crystal, symmetry, system, method, remark, result
"Ti3InN(111)/Pt2Si3(0001) interface, lattice match 2", -, -, ML-r2SCAN+rVV10, this method failed a lab check, work of separation 3.7 J/m²
monoclinic CsH3Li2O3, No. 11, -, ML-DFT-r2SCAN, without LO-TO splitting, highest zone-center phonon frequency 3775 cm⁻¹
a-Si22Te11S67 (at.%), -, -, ML-r2SCAN+D3, a learned potential made the glass, formation energy -0.4 eV/atom
MoNb2B4, Immm, (010) surface, ML-DFT-r2SCAN, -, work function 4.1 eV
monoclinic Dy2OS2, No. 14, chlorine incorporated on the sulfur sublattice (Cl_S), ML-r2SCAN with HSE06 band edges, further charges may be stable; 4f levels left out, transition level above valence band (+1/0) 3.5 eV
amorphous Zn48Si26W17Ga9 oxide, -, -, ML-r2SCAN+rVV10, a learned potential made the glass, density 4.9 g/cm³
TiVAu, P4/nmm, -, ML-DFT-r2SCAN, -, resistivity at 300 K 39 μΩ cm
Sr2Al6O11, P2/c, -, ML-r2SCAN+rVV10, -, static dielectric constant 10
monoclinic AsGe3P2, No. 12, temperature: 300, ML-r2SCAN+rVV10, -, mean lattice thermal conductivity with one isotope of each element at 300 K by the Boltzmann equation in r2SCAN 23 W/(m K)
Tm3SnTe2, C2/c, (131) surface, ML-r2SCAN+rVV10, -, work function 3.4 eV
nickel(001) on top of anti-CdI2-structured tantalum hemicarbide (01−11), -, -, ML-r2SCAN+rVV10, this method failed a lab check, work of separation 4.5 J/m²
interface between osmium dioxide and gallium arsenide (110), -, -, ML-DFT-r2SCAN, -, interface energy -1.7 J/m²
"a-SiO2–CaO–B2O3–TiO2 (53.8 mol% SiO2, 20.9 mol% CaO, 9.9 mol% B2O3, 15.4 mol% TiO2)", -, -, ML-r2SCAN with HSE06's shift, a learned potential made the glass; this method failed a lab check, estimated Tauc gap 4.7 eV
hexagonal Ga2K2S3Sr7Te8, No. 188, -, ML-DFT-r2SCAN, -, estimated band gap 1.5 eV
tetragonal Co2Fe4Pd5Sc, No. 129, -, ML-DFT-r2SCAN, -, resistivity at 300 K 10 μΩ cm
crystalline palladium/a-HfSiO4 gate stack, -, -, ML-DFT-r2SCAN, a learned potential made the glass, unrelaxed work of separation 0.6 J/m²
rhombohedral Ir6Ni4TiV(20-25) surface, No. 166, -, ML-DFT-r2SCAN, -, work function 4.9 eV
C12H19N3O2, P-1, -, ML-r2SCAN+rVV10, -, mean electron effective mass 7 electron masses
monoclinic S3Sc4Se3, No. 11, -, ML-r2SCAN and r2SCAN+rVV10, -, static dielectric constant 20
orthorhombic FO5SeSrV, No. 61, germanium incorporated on the vanadium sublattice (Ge_V), ML-r2SCAN with HSE06 band edges, further charges may be stable, transition level above valence band (0/-1) 2.2 eV
"Ba0.5Pb0.5SnO3/sodium antimonate interface, pseudomorphic on LaScO3(001)", -, -, an ML model of a dielectric-dependent hybrid + spin-orbit coupling, this method failed a lab check, electron barrier from the first layer into the second -1.1 eV
tetragonal FeLaNaO4, No. 129, -, ML-r2SCAN+U, -, estimated band gap 0.0 eV
cubic AlCa4Ga, No. 216, -, ML-DFT (LDA), -, formation energy -0.3 eV per atom
"In0.75Ga0.25As0.4375P0.5625/aluminum arsenide interface, pseudomorphic on In0.5625Ga0.4375As(110)", -, -, ML-HSE06 + spin-orbit coupling, this method failed a lab check, hole barrier from the first layer into the second 0.2 eV